Machine-learning estimates, not calculations

According to surrogate r²SCAN+rVV10, the YB₂ (101̄0) [P6/mmm]/IrO₂ (110) [P4₂/mnm] interface has a work of separation of 5.04 J/m².

At the surrogate r²SCAN+rVV10 level, C2/m Hf2Te(001) on Fddd TiGe2(111) shows a work of separation of 1.3 J/m².

At the surrogate r²SCAN+rVV10 level, Fe(110) on SrSnO3(001) (orthorhombic perovskite structure) (remark: this method failed a lab check: a work of adhesion's change between two substrates) shows a work of separation of 2.5 J/m².

At the surrogate r²SCAN+rVV10 level, Cu(111) on KTaO3(110) (cubic perovskite structure) (remark: this method failed a lab check: a work of adhesion's change between two substrates) shows a work of separation of 0.87 J/m².

At the surrogate r²SCAN+rVV10 level, P4/mmm FeNi(001) on Pnnm Zr2Se(010) shows a work of separation of 3.22 J/m².

According to surrogate r²SCAN+rVV10, the Re (0001) [P6₃/mmc]/Li₃N (112̄0) [P6/mmm] interface (remark: this method failed a lab check: work of separation) has a work of separation of 2.79 J/m².

At the surrogate r²SCAN+rVV10 level, the WC (101̄0) [P6̄m2]/CuI (100) [F4̄3m] interface (remark: this method failed a lab check: work of separation) shows a work of separation of 1.1 J/m².

According to surrogate r²SCAN+rVV10, P63mc AlN(0001)A on P-3m1 MgCl2(0001) has a work of separation of 0.28 J/m².

At the surrogate r²SCAN+rVV10 level, the TiAl₃ (001) [I4/mmm]/Sn (101) [I4₁/amd] interface shows a work of separation of 2.32 J/m².

According to surrogate r²SCAN+rVV10, the ScB₂ (0001) [P6/mmm]/TiAl (001) [P4/mmm] interface has a work of separation of 7.63 J/m².

According to surrogate r²SCAN+rVV10, the Nb₃Au (111) [Pm3̄n]/Ge₂Sb₂Te₅ (0001) [P3̄m1] interface (remark: this method failed a lab check: work of separation) has a work of separation of 2.64 J/m².

According to surrogate r²SCAN+rVV10, Y (0001) deposited on Co-terminated CoSi (111) (FeSi structure) (remark: this method has passed no lab check, and failed one on pairs that react) has a work of separation of 3.6 J/m².

According to surrogate r²SCAN+rVV10, the CoSn₂ (101) [I4/mcm]/SrH₂ (011) [Pnma] interface (remark: this method failed a lab check: work of separation) has a work of separation of 1.07 J/m².

According to surrogate r²SCAN+rVV10, Y (0001) deposited on LaPO₄ (010) (monazite structure) (remark: this method failed a lab check: a work of adhesion's change between two substrates) has a work of separation of 0.98 J/m².

At the surrogate r²SCAN+rVV10 level, P4/mmm PdHg(111) on Pnnm RuSb2(110) (remark: this method failed a lab check: work of separation) shows a work of separation of 1.91 J/m².

At the surrogate r²SCAN+rVV10 level, the La (0001) [P6₃/mmc]/MoS₂ (0001) [R3m] interface (remark: this method failed a lab check: work of separation) shows a work of separation of 1.32 J/m².

At the surrogate r²SCAN+rVV10 level, P6/mmm YSi2(11-20) on I41/a SrWO4(112) (remark: this method failed a lab check: work of separation) shows a work of separation of 0.75 J/m².

At the surrogate r²SCAN+rVV10 level, P42/n Nb3Si(110) on Fm-3m Au(110) shows a work of separation of 3.78 J/m².

At the surrogate r²SCAN+rVV10 level, the Zr₃AlN (021) [Cmcm]/TiTe₂ (0001) [P3̄m1] interface shows a work of separation of 1.59 J/m².

At the surrogate r²SCAN+rVV10 level, the Nb (110) [Im3̄m]/BeSe (110) [F4̄3m] interface (remark: this method failed a lab check: work of separation) shows a work of separation of 1.77 J/m².

At the surrogate r²SCAN+rVV10 level, P-4m2 AlInP2(112) [zincblende (110)] on F-43m GaAs(110) shows a work of separation of 1.85 J/m².

According to surrogate r²SCAN+rVV10, P21 HfZrO4(102) [ferroelectric hafnia (210)] on R-3c CaCO3(10-11) has a work of separation of 1.55 J/m².

At the surrogate r²SCAN+rVV10 level, the Rb₂CaH₄ (001) [I4/mmm]/In₂O₃ (100) [Ia3̄] interface shows a work of separation of 1.42 J/m².

According to surrogate r²SCAN+rVV10, the HfB₁₂ (110) [Fm3̄m]/Ru₂Si (010) [Pnma] interface has a work of separation of 5.15 J/m².